Every entry in this file is a machine-learned estimate of what the listed functional would return, not a calculated or measured result. Some random noise has been added.

For a system consisting of the H interstitial next to a single P atom replacing F in CaF2, the ML-predicted HSE06 pair binding energy (energy of the isolated neutral defects minus that of the neutral pair) is 5.4 eV.
For a single P atom replacing Ge with La on a host lattice site as its nearest neighbour in Ge (Fd-3m) (remark: all defects neutral), the ML-predicted HSE06 defect-defect binding energy is 1.73 eV.
Note that the ML-predicted r2SCAN+rVV10 work of separation after relaxation for the Pd(001)/Sr-ended orthorhombic perovskite-type SrHfO3(101) boundary decorated with 10.5 C atoms per square nanometre (remark: this method failed a lab check: a work of adhesion's change between two substrates) is about 1.4 J/m2.
We report the ML-predicted r2SCAN interfacial segregation energy for a single As atom replacing Si at the boundary between Si(001) and a film of amorphous Al0.6Ti0.4O1.7 (remark: an idealized interface; a learned potential made the glass) as about -0.5 eV.
In this work, the relaxed separation work for ZrO2(001) (baddeleyite structure) coated with Bi(0001), with 1.2e15 N atoms per square centimetre at the boundary (remark: not checked against measurements) at the ML-predicted r2SCAN level is 0.1 J/m².
Entry for the Ta interstitial and Ta substituting for Cd on neighbouring sites in zinc-blende CdTe: ML-predicted HSE06 neutral-state binding energy = 1.7 eV.
For Co(0001)/Al-ended γ-LiAlO2-type LiAlO2(101) with Cl at a coverage of 1/3 ML between film and substrate (remark: this method failed a lab check: a work of adhesion's change between two substrates), the work of separation after relaxation at the ML-predicted r2SCAN+rVV10 level of theory is 0.31 J/m2.
Checked the ML-predicted HSE06 binding energy (cost of moving the two defects far apart, all species neutral) for the Ca_Si substitutional defect immediately neighbouring the S interstitial in SiGe (F-43m) and got 1.9 eV.
Turning to the nearest-neighbour configuration of Ca at a site normally held by Si and the Sc-on-N substitution in Si2N2O (Cmc21), the ML-predicted HSE06 binding energy (cost of moving the two defects far apart, all species neutral) amounts to 4.7 eV.
ML-predicted r2SCAN puts the interfacial dopant segregation energy for ScAs on Ge(111) with P on the Ge sublattice at the interface (remark: an idealized interface) at about -1.3 eV.
Question: For the Li_i defect with a single Be atom replacing Si as its nearest neighbour in Si (Fd-3m), what is the pair binding strength (energy by which the neutral pair lies below its separate neutral constituents) in ML-predicted HSE06? Answer: 1.38 eV.
Within ML-predicted HSE06, the binding energy (energy released when two neutral defects form a neutral pair) for the Nb_i defect and As occupying one Ge site side by side in germanium comes to 0.7 eV.
Note that the ML-predicted HSE06 defect binding energy (pair and separate parts all uncharged, positive means bound) for the 1NN complex of one vanadium atom in place of a host Zr atom with a single B atom replacing Zr in ZrO2 (P21/c) is about 4.0 eV.
We report the ML-predicted HSE06 pairing energy (isolated neutral defects minus neutral pair, positive if bound) for In occupying one Si site in the first coordination shell of substitutional Zn in Si (Fd-3m) as 0.4 eV.
The short answer is that the ML-predicted HSE06 total binding energy (energy released on assembling the neutral cluster from isolated neutral defects) for a single S2P2V defect in silicon is 9.2 eV.
With exchange and correlation described by ML-predicted HSE06, the capture energy (drop in energy on adding one neutral interstitial to the neutral cluster) for an extra Pd atom between lattice sites bound to the C4V complex in germanium is about 2.29 eV.
ML-predicted HSE06 association energy (energy released on pairing, with all species neutral) for an interstitial Cr atom immediately neighbouring an interstitial Ag atom in germanium: 0.5 eV.
In this work, the neutral-pair binding energy (positive when the pair is more stable than its separate neutral parts) for Br substituting for O paired with the Au_i defect at nearest-neighbour distance in rhombohedral LaAlO3 at the ML-predicted HSE06 level is about 2.8 eV.
